Estimated by a model fitted to DFT

{"formula": "Fm-3m PaN(100) on P4132 Ta3Al2C(110)", "xc": "ML-predicted r2SCAN+rVV10", "W_sep [J/m²]": 2.5}
{"formula": "AlTi₄N₃(0001)/Ni₃S₂(011̄2) interface", "xc": "ML-predicted r2SCAN+rVV10", "W_sep [J/m²]": 4.09}
{"formula": "IrO₂(100)/ZnO(112̄0) interface", "xc": "ML-predicted r2SCAN+rVV10", "remark": "this method failed a lab check: work of separation", "W_sep [J/m²]": 1.92}
{"formula": "CuRhO₂(011̄2)/Rb₂O(100) interface", "xc": "ML-predicted r2SCAN+rVV10", "W_sep [J/m²]": 0.58}
{"formula": "Bi₂TeO₆(010)/La₃TaO₇(100) interface", "xc": "ML-predicted r2SCAN+rVV10", "W_sep [J/m²]": 1.11}
{"formula": "Zn(0001)/corundum-structured Al₂O₃(011̄2)", "xc": "ML-predicted r2SCAN+rVV10", "remark": "this method failed a lab check: a work of adhesion's change between two substrates", "W_sep [J/m²]": 0.68}
{"formula": "HoMg(100)/Y₂BiO₂(101) interface", "xc": "ML-predicted r2SCAN+rVV10", "W_sep [J/m²]": 2.27}
{"formula": "Pd(111)/AgGaSe₂(101) interface", "xc": "ML-predicted r2SCAN+rVV10", "remark": "this method failed a lab check: work of separation", "W_sep [J/m²]": 1.85}
{"formula": "LiZn(110)/RbO(001) interface", "xc": "ML-predicted r2SCAN+rVV10", "remark": "this method failed a lab check: work of separation", "W_sep [J/m²]": 0.38}
{"formula": "BaSiO₃(001)/LaOS(110) interface", "xc": "ML-predicted r2SCAN+rVV10", "W_sep [J/m²]": 0.67}
{"formula": "Pnma TiSi(110) on R-3c Ni3C(11-23)", "xc": "ML-predicted r2SCAN+rVV10", "W_sep [J/m²]": 3.85}
{"formula": "Ca₂Nb₂O₇(110)/Sc₂Si₂O₇(010) interface", "xc": "ML-predicted r2SCAN+rVV10", "W_sep [J/m²]": 0.87}
{"formula": "Fm-3m Cu(111) on Cmcm Gd3NbO7(111)", "xc": "ML-predicted r2SCAN+rVV10", "remark": "this method failed a lab check: work of separation", "W_sep [J/m²]": 1.09}
{"formula": "F-43m AlSb(110) on Pca21 ZrO2(110)", "xc": "ML-predicted r2SCAN+rVV10", "W_sep [J/m²]": 1.21}
{"formula": "FeRh(111)/SrO(100) interface", "xc": "ML-predicted r2SCAN+rVV10", "remark": "this method failed a lab check: work of separation", "W_sep [J/m²]": 2.05}
{"formula": "Sc₄C₃(100)/BaSnF₆(101̄0) interface", "xc": "ML-predicted r2SCAN+rVV10", "W_sep [J/m²]": 2.68}
{"formula": "Cmcm ScGe(111) on Im-3m Mo(100)", "xc": "ML-predicted r2SCAN+rVV10", "W_sep [J/m²]": 3.5}
{"formula": "Sm₂O₂Se(011̄1)/KZnF₃(110) interface", "xc": "ML-predicted r2SCAN+rVV10", "W_sep [J/m²]": 0.81}
{"formula": "CoSn(202̄1)/fcc Co(100) interface", "xc": "ML-predicted r2SCAN+rVV10", "W_sep [J/m²]": 3.35}
{"formula": "NbGe₂(0001)/NaBr(100) interface", "xc": "ML-predicted r2SCAN+rVV10", "remark": "this method failed a lab check: work of separation", "W_sep [J/m²]": 0.67}
{"formula": "LiZn(111)/TiGa₃(112) interface", "xc": "ML-predicted r2SCAN+rVV10", "W_sep [J/m²]": 1.63}
{"formula": "CoPt(001)/PdTe(101̄0) interface", "xc": "ML-predicted r2SCAN+rVV10", "W_sep [J/m²]": 2.43}
{"formula": "Cu₃Au(111)/MoO₂(1̄01)", "xc": "ML-predicted r2SCAN+rVV10", "remark": "this method has passed no lab check, and failed one on pairs that react", "W_sep [J/m²]": 1.24}
{"formula": "tetragonal ZrO₂(100)/SrS(100) interface", "xc": "ML-predicted r2SCAN+rVV10", "W_sep [J/m²]": 0.69}
{"formula": "Sr₃GeO(010)/triclinic HfZrO₄(001) [baddeleyite (001)] interface", "xc": "ML-predicted r2SCAN+rVV10", "W_sep [J/m²]": 1.64}
{"formula": "Ta₃B₂(110)/Co₂MnSi(110) interface", "xc": "ML-predicted r2SCAN+rVV10", "W_sep [J/m²]": 4.65}
{"formula": "Cmcm CaAg(010) on P6/mmm ZrB2(10-11)", "xc": "ML-predicted r2SCAN+rVV10", "W_sep [J/m²]": 1.78}
{"formula": "Ir(111)/Ta₂C(011̄1) interface", "xc": "ML-predicted r2SCAN+rVV10", "W_sep [J/m²]": 5.06}
{"formula": "I4/mmm In(001) on Cmc21 Bi2SiO5(100)", "xc": "ML-predicted r2SCAN+rVV10", "remark": "this method failed a lab check: work of separation", "W_sep [J/m²]": 0.89}
{"formula": "Re(0001) on Ti-ended Ti2AlN(0001) (211 MAX structure)", "xc": "ML-predicted r2SCAN+rVV10", "remark": "this method has passed no lab check, and failed one on pairs that react", "W_sep [J/m²]": 5.55}
{"formula": "WS₂(0001)/Rb₂Se(110) interface", "xc": "ML-predicted r2SCAN+rVV10", "W_sep [J/m²]": 0.3}
{"formula": "SmRh(110)/TiSe₂(0001) interface", "xc": "ML-predicted r2SCAN+rVV10", "W_sep [J/m²]": 1.65}